Surrogate-model predictions

Crystal & Theory & Remark & Result \\
\hline
Pm-3m LuPd(100) on Fm-3m ScSe(100) & ML-estimated r2SCAN+rVV10 & - & separation work 1.46 J/m2 \\
PtSe$_{2}$(0001)/Ca$_{3}$GeO(110) & ML-estimated r2SCAN+rVV10 & this method failed a lab check: work of separation & separation work 1.13 J/m2 \\
Mo$_{3}$Ge(111)/YPO$_{4}$(100) & ML-estimated r2SCAN+rVV10 & this method failed a lab check: work of separation & separation work 1.23 J/m2 \\
CoB(210)/Pd$_{3}$Sn(100) & ML-estimated r2SCAN+rVV10 & - & separation work 3.92 J/m2 \\
P-62m TaN(10-10) on P63/mmc NiAs(10-10) & ML-estimated r2SCAN+rVV10 & - & separation work 2.4 J/m2 \\
AlSb(111)B/CaI$_{2}$(0001) & ML-estimated r2SCAN+rVV10 & - & separation work 0.17 J/m2 \\
P63/mmc Os(10-10) on I4/mmm Sr2ZnN2(110) & ML-estimated r2SCAN+rVV10 & this method failed a lab check: work of separation & separation work 2.14 J/m2 \\
interface between Pt$_{3}$Sn(111) and GaN(10−10) (wurtzite structure) & ML-estimated r2SCAN+rVV10 & this method failed its lab check & ideal work of separation (W$_{sep}$) 1.96 J/m2 \\
Ni$_{3}$S$_{2}$(10-11)/CuGaSe$_{2}$(110) & ML-estimated r2SCAN+rVV10 & this method failed a lab check: work of separation & separation work 0.72 J/m2 \\
P63/mmc LiO(0001) on C2/c BiVO4(110) & ML-estimated r2SCAN+rVV10 & - & separation work 0.84 J/m2 \\
P4/mbm V3B2(100) on P212121 KAs(001) & ML-estimated r2SCAN+rVV10 & this method failed a lab check: work of separation & separation work 1.69 J/m2 \\
Fm-3m LaH2(111) on P-3m1 CaMg2Bi2(0001) & ML-estimated r2SCAN+rVV10 & this method failed a lab check: work of separation & separation work 0.99 J/m2 \\
Pm-3m YAg(100) on P-1 CaGe2O5(10-1) & ML-estimated r2SCAN+rVV10 & this method failed a lab check: work of separation & separation work 4.05 J/m2 \\
Po(100)/ZnSnF$_{6}$(01-12) & ML-estimated r2SCAN+rVV10 & this method failed a lab check: work of separation & separation work 0.35 J/m2 \\
Pbam Bi2Al4O9(010) on R-3m NaLuS2(10-14) & ML-estimated r2SCAN+rVV10 & - & separation work 0.42 J/m2 \\
Cmcm HfSi2(010) on P63/mmc Ti3Al(10-10) & ML-estimated r2SCAN+rVV10 & - & separation work 4.32 J/m2 \\
Nb$_{2}$Se(001)/SrMg$_{2}$As$_{2}$(10-11) & ML-estimated r2SCAN+rVV10 & this method failed a lab check: work of separation & separation work 0.77 J/m2 \\
MgSc$_{2}$S$_{4}$(110)/Ca$_{2}$Ta$_{2}$O$_{7}$(110) & ML-estimated r2SCAN+rVV10 & - & separation work 0.7 J/m2 \\
Co$_{2}$FeAl(111)/KTbS$_{2}$(0001) & ML-estimated r2SCAN+rVV10 & this method failed a lab check: work of separation & separation work 0.45 J/m2 \\
I41md TaP(001) on Pm-3n Mo3Ge(100) & ML-estimated r2SCAN+rVV10 & - & separation work 4.86 J/m2 \\
P6/mmm TiB2(10-12) on Pm-3m TmMg(100) & ML-estimated r2SCAN+rVV10 & - & separation work 3.64 J/m2 \\
Pt$_{6}$Si$_{5}$(001)/PbBr$_{2}$(001) & ML-estimated r2SCAN+rVV10 & this method failed a lab check: work of separation & separation work 0.73 J/m2 \\
CuAu$_{3}$(111)/Zr(10-11) & ML-estimated r2SCAN+rVV10 & - & separation work 3.69 J/m2 \\
P42/mnm MnO2(100) on Fm-3m LiI(100) & ML-estimated r2SCAN+rVV10 & - & separation work 0.62 J/m2 \\
Nb$_{3}$Sn(110)/BaF$_{2}$(110) & ML-estimated r2SCAN+rVV10 & this method failed a lab check: work of separation & separation work 1.23 J/m2 \\
Li$_{2}$S(111)/AlP(111)B & ML-estimated r2SCAN+rVV10 & - & separation work 0.41 J/m2 \\
PrB$_{6}$(111)/CoGa(110) & ML-estimated r2SCAN+rVV10 & - & separation work 2.11 J/m2 \\
ThRh$_{3}$(100)/Fe(100) & ML-estimated r2SCAN+rVV10 & - & separation work 5.52 J/m2 \\
Cu$_{3}$Au(110)/hexagonal MoTe$_{2}$(0001) & ML-estimated r2SCAN+rVV10 & this method failed a lab check: work of separation & separation work 1.03 J/m2 \\
interface between CuAu(101) and CaMoO$_{4}$(001) (scheelite structure) & ML-estimated r2SCAN+rVV10 & this method failed a lab check: a work of adhesion's change between two substrates & ideal work of separation (W$_{sep}$) 0.52 J/m2 \\
ZrSiS(001)/hexagonal CdS(11-20) & ML-estimated r2SCAN+rVV10 & this method failed a lab check: work of separation & separation work 0.36 J/m2 \\
YNi$_{2}$(100)/ScAlCO(01-12) & ML-estimated r2SCAN+rVV10 & this method failed a lab check: work of separation & separation work 1.87 J/m2 \\